Estimated by a model fitted to DFT

At the estimated r²SCAN+rVV10 level, the Hf<sub>2</sub>Ge (112) (I4/mcm)/strontium metaantimonate (11-20) (P-31m) interface (remark: this method failed a lab check: work of separation) shows a work of separation of 4.3 J/m^2.
According to estimated r²SCAN+rVV10, Cmcm CaAg(001) on I4/mmm Y2BiO2(101) has a work of separation of 1.4 J/m^2.
At the estimated r²SCAN+rVV10 level, Pb(111) on NbC(001) (rock salt structure) (remark: this method has passed no lab check, and failed one on pairs that react) shows a work of separation of 0.95 J/m^2.
According to estimated r²SCAN+rVV10, the dinickel silicide (100) (Pnma)/Sr<sub>3</sub>Ti<sub>2</sub>O<sub>7</sub> (001) (I4/mmm) interface (remark: this method failed a lab check: work of separation) has a work of separation of 1.24 J/m^2.
At the estimated r²SCAN+rVV10 level, the YGe<sub>3</sub> (001) (Cmcm)/rhenium (10-10) (P6<sub>3</sub>/mmc) interface shows a work of separation of 3.31 J/m^2.
According to estimated r²SCAN+rVV10, the silver (100) (Fm-3m)/aluminum arsenide (100) (F-43m) interface (remark: this method failed a lab check: work of separation) has a work of separation of 1.34 J/m^2.
According to estimated r²SCAN+rVV10, the TiRe (110) (Pm-3m)/thulium oxide (110) (Ia-3) interface (remark: this method failed a lab check: work of separation) has a work of separation of 2.35 J/m^2.
According to estimated r²SCAN+rVV10, the PdHg (101) (P4/mmm)/titanium trialuminide (001) (I4/mmm) interface has a work of separation of 2.85 J/m^2.
According to estimated r²SCAN+rVV10, the palladium ditelluride (0001) (P-3m1)/calcium metaantimonate (10-11) (P-31m) interface (remark: this method failed a lab check: work of separation) has a work of separation of 0.44 J/m^2.
At the estimated r²SCAN+rVV10 level, the CuAl (10-1) (C2/m)/ytterbium (110) (Fm-3m) interface shows a work of separation of 2.29 J/m^2.
According to estimated r²SCAN+rVV10, the Nb<sub>5</sub>Se<sub>4</sub> (100) (I4/m)/ZrRu (110) (Pm-3m) interface has a work of separation of 1.71 J/m^2.
According to estimated r²SCAN+rVV10, Cmcm Hf3AlN(001) on I41/amd Sn(101) has a work of separation of 2.5 J/m^2.
At the estimated r²SCAN+rVV10 level, the niobium phosphide (001) (I4<sub>1</sub>md)/rhodium(III) oxide (100) (Pbcn) interface (remark: this method failed a lab check: work of separation) shows a work of separation of 4.52 J/m^2.
At the estimated r²SCAN+rVV10 level, the zinc telluride (110) (F-43m)/silver aluminum sulfide (101) (I-42d) interface shows a work of separation of 0.61 J/m^2.
According to estimated r²SCAN+rVV10, Pm-3m CoAl(110) on Pm-3m PdCu3(100) has a work of separation of 3.55 J/m^2.
At the estimated r²SCAN+rVV10 level, the zirconium tritelluride (10-1) (P2<sub>1</sub>/m)/aluminum antimonide (110) (F-43m) interface (remark: this method failed a lab check: work of separation) shows a work of separation of 0.8 J/m^2.
According to estimated r²SCAN+rVV10, P6/mmm NbAu2(10-10) on P21/c Pb2O3(10-2) (remark: this method failed a lab check: work of separation) has a work of separation of 3.72 J/m^2.
At the estimated r²SCAN+rVV10 level, the barium titanate (11-20) (R3m)/Ga<sub>2</sub>AsP (112) (P-4m2) [zincblende (110)] interface shows a work of separation of 1.23 J/m^2.
According to estimated r²SCAN+rVV10, P63/mmc NiSb(10-11) on C2/m GaTe(20-1) (remark: this method failed a lab check: work of separation) has a work of separation of 0.7 J/m^2.
At the estimated r²SCAN+rVV10 level, Fm-3m HfC(100) on Pnma Ni2Si(001) shows a work of separation of 2.87 J/m^2.
According to estimated r²SCAN+rVV10, rhombohedral CaCO3 (0001) grown on rhombohedral RbLaS2 (0001) has a work of separation of 0.33 J/m^2.
At the estimated r²SCAN+rVV10 level, the NdMg<sub>2</sub> (100) (Fd-3m)/SrTl (100) (Pm-3m) interface shows a work of separation of 1.59 J/m^2.
According to estimated r²SCAN+rVV10, the nickel germanide (001) (Pnma)/titanium monoselenide (10-10) (P6<sub>3</sub>/mmc) interface has a work of separation of 1.11 J/m^2.
At the estimated r²SCAN+rVV10 level, the sodium (100) (Im-3m)/strontium (10-11) (P6<sub>3</sub>/mmc) interface shows a work of separation of 0.58 J/m^2.